Estimates only: a machine-learned model predicted what each named method would give, and no value below is a calculation or measurement. Some random noise has been added.

When cobalt at an interstitial site added to a monovacancy with four S substituted in its first shell in Ge (remark: all defects neutral) is treated with estimated HSE06, the incremental interstitial binding energy is 1.7 eV.
Density functional theory with estimated r2SCAN puts the segregation energy (best interface site versus semiconductor bulk, negative values favour pile-up) for magnesium substituting for Si at the VIr (relaxed from COD 2310206)/Si(001) interface (remark: an idealized interface) at about -3.9 eV.
[estimated r2SCAN] The segregation energy (best interface site versus semiconductor bulk, negative values favour pile-up) for TaGe2 (CrSi2 type) on Si(110) with a single titanium interstitial at the interface (remark: an idealized interface) is about -2.0 eV.
The short answer is that the estimated HSE06 pair binding energy (positive means attraction) for neutral pair from neutral constituents for Be on B's site next to Br on As's site in cubic BAs (F-43m) is about 2.7 eV.
Using estimated r2SCAN, we find that the relaxed film-substrate work of separation for an interface holding 5.7e14 sulfur atoms per square centimetre between Sc(0001) and CrB-type VB(111) (remark: not checked against measurements) is about 2.4 J/m2.
Within the estimated r2SCAN approximation, the relaxed work of adhesion for the Sb(0001)/Al2O3(0001) (corundum type) interface after the addition of boron at 4.4 atoms per nm² (remark: not checked against measurements) takes the value 0.5 J/m2.
With exchange and correlation described by estimated HSE06, the trapping energy (energy released when the neutral cluster binds one more neutral interstitial) for interstitial sodium held at a cluster of two Al substituted next to a vacancy in Si (silicon) is 2.3 eV.
With the estimated HSE06 functional, the binding energy of the complex (neutral pair from neutral constituents, > 0 is attractive) for Cr on Ge's site next to P on Ge's site in diamond-cubic Ge (Fd-3m) works out to 2.0 eV.
For the solute segregation energy (energy with the dopant at its preferred interface site less that with it in the semiconductor) of a substitutional arsenic atom at the buried interface of Sn0.6Zn0.4O1.6-covered Si(001) (remark: an idealized interface; a learned potential made the glass), estimated r2SCAN yields about -0.6 eV.
The short answer is that the estimated r2SCAN work of separation for RuAl(110) bonded to HfO2(111) (baddeleyite type) with an amount of boron equivalent to 0.38 ML in between (remark: not checked against measurements) is 1.42 J/m2.
Going by estimated r2SCAN, the dopant segregation energy (positive if the dopant prefers the semiconductor interior to every interface site) for magnesium at a site normally held by Si at the junction of Mo3Si (A15) and Si(111) (remark: an idealized interface) should be -2.7 eV.
